Estimates, from a fitted model

Columns: ML-estimated Debye temperature [K]; ML-estimated melting point [K]; ML-estimated average volume per atom [Å³]; ML-estimated Young's modulus [GPa]
Co1.55Fe0.45CrGa: 393 1461 12.0 188
ytterbium nickel germanide (YbNi4Ge): 309 1562 13.4 156
ScRh4Cd intermetallic: 313 1706 15.9 181
lanthanum gallium aluminum germanide (LaGa0.08Al0.92Ge): 398 1660 23 120
thulium copper phosphide (TmCuP2): 311 1442 16.6 133
lanthanum iron arsenide (LaFeAs) (Pnma): 273 1677 21 100
DyNSr2: 168 1267 33 29.0
tin manganese oxide (Sn0.6Mn0.4O2): 576 1761 10.8 269
Ti0.95In0.05Ni2Al intermetallic: 407 1760 12.9 175
Ca3.3165Sr0.0335Pr0.66Bi3 intermetallic (I-43d): 193 1659 32 58
erbium vanadium oxide (ErV6O6): 538 2180 10.5 227
NiSiSb2: 288 1012 20 119
MoSe1.97Te0.03: 253 1518 20 81
Sc2FePd5B2: 310 1558 13.6 157
CaIrPb intermetallic: 185 1401 23 82
chromium arsenide (Cr3As7): 393 1296 16.6 179